P4/nmm Ta2Se(001) on I4/mcm Ta2Si(112) was studied in ML-r2SCAN+rVV10 (remark: this method failed a lab check), where its interfacial work of separation equals 1.4 J/m2. Within ML-r2SCAN+rVV10, cubic Fe(110) grown on monoclinic Zn₂V₂O₇(021) (remark: this method failed a lab check) is found to have an interfacial work of separation of 2.1 J/m2. Within ML-r2SCAN+rVV10, tetragonal MgGeAs₂(110) grown on orthorhombic GeSe(001) (remark: this method failed a lab check) is found to have an interfacial work of separation of 0.5 J/m2. Within ML-r2SCAN+rVV10, P-4m2 InGaP2(100) [zincblende (110)] on P3121 Se(10-10) (remark: this method failed a lab check) is found to have an interfacial work of separation of 0.5 J/m2.